Estimates, from a fitted model

# ML-estimated thermal conductivity [W/(m K)]; ML-estimated melting temperature [K]; ML-estimated atomic volume [Å³]
Eu2.1Zn0.9S4: 2.0 1592 22.8
KLu(TeO4)2 (space group C2/c): 3.0 1452 13.56
Ca1.004Ba0.0006Sr0.0024Fe0.011Cu0.982C2O6: 3.8 1242 10.89
Ba2ScTaO3.6Se2.4: 1.8 1917 19.34
LiBiSeO: 1.1 1097 18.09
Hf3Co3As4: 3.4 1831 15.36
ScSBi: 13 1404 23.4
Sm7Al3S2O13: 3.2 2263 14.68
RbPSe2: 1.0 715 31.3
Zn3Cd2Ga6S14: 2.5 1367 21.3
RbAg5Te3: 0.19 1039 26.7
CrO2Sr: 4.2 2092 13.62
Sr4Zr3O10: 3.0 2599 14.41
FeI3 (ferric iodide): 1.1 619 35.6
Ca3GaSb3: 1.5 1355 29.4
BaH16C6Mo6N6O6: 2.7 715 11.29